Within ML-RPBE, the (102) face of tetragonal NbInO (P4/nmm, No. 129) is found to have a RPBE adsorption energy of H of -0.47 eV.

Within an ML model of a learned potential, amorphous Si86Al11Ta3 oxide is found to have a specific mass of 2.36 g/cm^3.